Estimated by a model fitted to DFT

When FeAs₂(001) covered by CrB₄(100) is calculated with surrogate r²SCAN+rVV10 (remark: this method failed a lab check: work of separation), the W_sep is 4.29 J m-2.

When AuSn(0001) covered by Ti₂AlN(0001) is calculated with surrogate r²SCAN+rVV10, the W_sep is 3.66 J m-2.